Predictions of a model fitted to DFT for materials that may not exist (not simulated directly)

When non-crystalline GeTeSe (atomic ratio Ge:Te:Se = 39:29:32) is calculated with ML-r²SCAN (remark: a learned potential made the glass), the zero-frequency dielectric constant is 19.6.

When amorphous Al94O6 at 2.385 g/cm³ is calculated with ML-r²SCAN (remark: a learned potential made the glass), the zero-frequency dielectric constant is 15.8.

When amorphous K34Pd30Si25In11 oxide is calculated with ML-r²SCAN (remark: a learned potential made the glass), the zero-frequency dielectric constant is 8.8.

We ran ML-r²SCAN on glassy 62Al2O3-38B2O3 (mol%) (remark: a learned potential made the glass) and found that its zero-frequency dielectric constant is 6.57.

When non-crystalline Ga21.5Sn10Zn4.6Zr2.3O61.5 is calculated with ML-r²SCAN (remark: a learned potential made the glass), the zero-frequency dielectric constant is 13.3.

We ran ML-r²SCAN on amorphous Ti81Al19 oxynitride with 87% N (remark: a learned potential made the glass) and found that its zero-frequency dielectric constant is 29.6.

When non-crystalline Y18.9Si14.8La3.3O63 is calculated with ML-r²SCAN (remark: a learned potential made the glass), the zero-frequency dielectric constant is 13.1.

When amorphous Bi57Y32Zr11 oxynitride with 6% N is calculated with ML-r²SCAN (remark: a learned potential made the glass), the zero-frequency dielectric constant is 22.7.